Machine-learning estimates, not calculations

According to estimated HSE06, B on Zn's site next to Cu on Zn's site in wurtzite ZnO (P63mc) (remark: shallow levels aren't counted) has a ε(+1/0) − E_V of 2.25 eV.

According to ML-predicted HSE06, substitutional Co on the Si site immediately neighbouring an interstitial Cu atom in 4H-SiC (remark: shallow levels aren't counted) has an energy of the +2/+1 transition above the valence band top of 0.07 eV.

At the surrogate HSE06 level, a nearest-neighbor pair of a missing N atom and La in place of one Al atom in w-AlN (remark: shallow levels aren't counted) shows a thermodynamic charge transition level (0/-1) from the valence band of 4.46 eV.

According to ML-HSE06, interstitial H paired with a Na interstitial in cubic diamond (C) (remark: shallow levels aren't counted) has a position of the +2/+1 level above the VBM of 0.4 eV.

According to ML-estimated HSE06, a complex of a copper interstitial and a sodium interstitial in α-quartz SiO2 (remark: shallow levels aren't counted) has a ε(+2/0) − E_V of 4.46 eV.

At the ML-estimated HSE06 level, Nb occupying one Ga site next to Nb substituting for Ga in beta-Ga2O3 (C2/m) (remark: shallow levels aren't counted) shows a +2/+1 ionization level above the VBM of 3.14 eV.

According to estimated HSE06, interstitial H next to interstitial vanadium in fluorite calcium difluoride (remark: shallow levels aren't counted) has a transition level ε(0/+1) measured from the VBM of 6.17 eV.

According to ML-predicted HSE06, Te at a site normally held by O next to an empty Hf lattice site in ferroelectric orthorhombic HfO2 (remark: shallow levels aren't counted) has a -2/-4 thermodynamic level (from VBM) of 3.32 eV.